Estimates, from a fitted model

For each compound: ML-estimated highest optical mode frequency [cm⁻¹]; ML-estimated shear modulus [GPa]
LiY3Si2Cl2O8: 1006 48.1
Ti0.89Hf0.11O2: 837 89
As1 Ba2 Br1: 150 16.2
As1 Lu1 S3: 369 21.6
Ca1 Mn1 O6 Te1: 697 57
Dy1 Nb1 O6 Sr2: 789 74
Fe2 Mo1 O6: 849 68
KNa0.2Ag0.8MoO4: 914 14.0